Estimates, from a fitted model

Columns: ML-estimated fundamental band gap [eV]; ML-estimated thermal conductivity [W/(m K)]; ML-estimated formation enthalpy [eV per atom]; ML-estimated mean atomic volume [Å³]
Sb1.98Ni0.02S3: 1.67 1.18 -0.28 24
Re0.01Se2Zr0.99: 1.09 6.0 -1.49 25
Ba1.94Sr0.06Gd2Si4O13: 6.36 1.85 -3.46 14.0
ordered Mg0.5Zn0.5F2: 9.27 5.9 -3.26 11.2
Ni1.96Pd0.04W3O8: 1.84 5.3 -1.76 10.7
AlN0.85P0.15: 4.56 19.5 -1.46 11.6
NbHg2N3: 1.81 3.09 -0.07 15.2
Ba0.05Sr1.95NbMnO6: 1.69 2.41 -2.98 12.7
Cs2HgGe3S8: 2.92 0.63 -0.75 28
B0.06Al0.06Ga0.38In0.5P: 1.90 5.9 -0.39 22
K3Zr2P5O18: 5.95 2.25 -2.87 14.9
Li3Gd3Co2Te6S2: 0.84 0.98 -1.25 24
CsCd4Ga5Se1.8Te10.2: 1.73 0.71 -0.57 32
SrCuB2O5: 2.66 3.80 -2.47 11.8
Mg3Ag2Ge2Se8: 2.00 0.62 -0.74 25
HfSeO: 2.48 4.17 -2.68 16.5